crystal  space group  theory  ionization energy [eV]
(110)-oriented orthorhombic Li₆Ta₂GeSe₅S₄ surface  Cmm2  ML-r²SCAN  5.23